LiAl(SO4)2 (space group C2/m) | ML-r²SCAN shifted to the HSE06 gap | maximum theoretical PV efficiency for a 0.5-micrometer-thick absorber (direct absorption only): 0.0 %
Cs3CdO2(NO3) (space group P-1, #2) | ML-r²SCAN shifted to the HSE06 gap | maximum theoretical PV efficiency for a 0.5-micrometer-thick absorber (direct absorption only): 5.8 %
Rb8ThMo6O24 (space group P-1) | ML-r²SCAN shifted to the HSE06 gap | maximum theoretical PV efficiency for a 0.5-micrometer-thick absorber (direct absorption only): 0.0 %
In3AlF6 (space group Fmmm) | ML-r²SCAN shifted to the HSE06 gap | maximum theoretical PV efficiency for a 0.5-micrometer-thick absorber (direct absorption only): 13.6 %
Fr2Sb2OF10 (space group P2/c) | ML-r²SCAN shifted to the HSE06 gap | maximum theoretical PV efficiency for a 0.5-micrometer-thick absorber (direct absorption only): 0.0 %
C10H19Cl2Mn3 (space group P21, #4) | ML-r²SCAN+rVV10 shifted to the HSE06 gap | maximum theoretical PV efficiency for a 0.5-micrometer-thick absorber (direct absorption only): 0.3 %
RbAuBrCl2 (space group C2/m) | ML-r²SCAN+rVV10 shifted to the HSE06 gap | maximum theoretical PV efficiency for a 0.5-micrometer-thick absorber (direct absorption only): 28.2 %
C2H5KN3O3AsS2 (space group P-1, #2) | ML-r²SCAN+rVV10 shifted to the HSE06 gap | maximum theoretical PV efficiency for a 0.5-micrometer-thick absorber (direct absorption only): 0.0 %
Al2SeS2 (space group P-3m1, #164) | ML-r²SCAN+rVV10 shifted to the HSE06 gap | maximum theoretical PV efficiency for a 0.5-micrometer-thick absorber (direct absorption only): 1.4 %
CuPO(SeO3)2 (space group P21/c) | ML-r²SCAN+rVV10 shifted to the HSE06 gap | maximum theoretical PV efficiency for a 0.5-micrometer-thick absorber (direct absorption only): 18.4 %
KInPO4F (space group Cc, #9) | ML-r²SCAN shifted to the HSE06 gap | maximum theoretical PV efficiency for a 0.5-micrometer-thick absorber (direct absorption only): 0.0 %
KCaSbI6 (space group P312, #149) | ML-r²SCAN+rVV10 shifted to the HSE06 gap | maximum theoretical PV efficiency for a 0.5-micrometer-thick absorber (direct absorption only): 2.8 %
Pb3(SeO3)2I2 (space group C2/c) | ML-r²SCAN shifted to the HSE06 gap | maximum theoretical PV efficiency for a 0.5-micrometer-thick absorber (direct absorption only): 0.5 %
CrTiV2O6 (space group R3, #146) | ML-r²SCAN+U shifted to the HSE06 gap | maximum theoretical PV efficiency for a 0.5-micrometer-thick absorber (direct absorption only): 24.4 %
Bi2ZnO6 (space group P-31m) | ML-r²SCAN shifted to the HSE06 gap | maximum theoretical PV efficiency for a 0.5-micrometer-thick absorber (direct absorption only): 21.9 %
KTl2BiCl6 (space group P-1, #2) | ML-r²SCAN+rVV10 shifted to the HSE06 gap | maximum theoretical PV efficiency for a 0.5-micrometer-thick absorber (direct absorption only): 0.0 %
AgIn2F7 (space group R-3m) | ML-r²SCAN shifted to the HSE06 gap | maximum theoretical PV efficiency for a 0.5-micrometer-thick absorber (direct absorption only): 1.7 %
SrCl3 (space group P63/m, #176) | ML-r²SCAN shifted to the HSE06 gap | maximum theoretical PV efficiency for a 0.5-micrometer-thick absorber (direct absorption only): 1.3 %
CaPb2CdF8 (space group Pmmm, #47) | ML-r²SCAN shifted to the HSE06 gap | maximum theoretical PV efficiency for a 0.5-micrometer-thick absorber (direct absorption only): 0.0 %
RbSrMnS4 (space group P21/m) | ML-r²SCAN+rVV10 shifted to the HSE06 gap | maximum theoretical PV efficiency for a 0.5-micrometer-thick absorber (direct absorption only): 27.8 %
ordered NaHg0.5Zn0.5F4 (space group P-1, #2) | ML-r²SCAN shifted to the HSE06 gap | maximum theoretical PV efficiency for a 0.5-micrometer-thick absorber (direct absorption only): 20.2 %
ScSbO4 (space group P-1, #2) | ML-r²SCAN+U shifted to the HSE06 gap | maximum theoretical PV efficiency for a 0.5-micrometer-thick absorber (direct absorption only): 0.0 %
KAg2PuCl6 (space group R-3) | ML-r²SCAN shifted to the HSE06 gap + SOC | maximum theoretical PV efficiency for a 0.5-micrometer-thick absorber (direct absorption only): 0.5 %
Cs2PoOF4 (space group Cmcm) | ML-r²SCAN shifted to the HSE06 gap | maximum theoretical PV efficiency for a 0.5-micrometer-thick absorber (direct absorption only): 0.0 %
Ba2SrSb2 (space group Ibam, #72) | ML-r²SCAN+rVV10 shifted to the HSE06 gap | maximum theoretical PV efficiency for a 0.5-micrometer-thick absorber (direct absorption only): 26.5 %
Rb2CdSnBr6 (space group R3, #146) | ML-r²SCAN+rVV10 shifted to the HSE06 gap | maximum theoretical PV efficiency for a 0.5-micrometer-thick absorber (direct absorption only): 4.1 %
platinum pyrophosphate (space group P-1, #2) | ML-r²SCAN+U shifted to the HSE06 gap | maximum theoretical PV efficiency for a 0.5-micrometer-thick absorber (direct absorption only): 0.9 %
Cs2GeCl4 (space group Pnma, #62) | ML-r²SCAN+rVV10 shifted to the HSE06 gap | maximum theoretical PV efficiency for a 0.5-micrometer-thick absorber (direct absorption only): 0.0 %
LaI2Cl (space group Cmcm, #63) | ML-r²SCAN+rVV10 shifted to the HSE06 gap | maximum theoretical PV efficiency for a 0.5-micrometer-thick absorber (direct absorption only): 0.5 %
TlHg2Sb3P6S18 (space group I-4, #82) | ML-r²SCAN shifted to the HSE06 gap + SOC | maximum theoretical PV efficiency for a 0.5-micrometer-thick absorber (direct absorption only): 9.8 %
Cs2SeOF4 (space group C2/c) | ML-r²SCAN+rVV10 shifted to the HSE06 gap | maximum theoretical PV efficiency for a 0.5-micrometer-thick absorber (direct absorption only): 0.0 %
La3GaN4 (space group Pca21) | ML-r²SCAN shifted to the HSE06 gap | maximum theoretical PV efficiency for a 0.5-micrometer-thick absorber (direct absorption only): 14.0 %